| crystal | space group | method | ionization potential [eV] |
|---|---|---|---|
| monoclinic ordered Cs₀.₇₅Li₀.₂₅F(111̄) surface | C2/m | ML-r2SCAN | 5.67 |
| monoclinic CK₂O₃(101) surface | C2/m | ML-r2SCAN | 3.93 |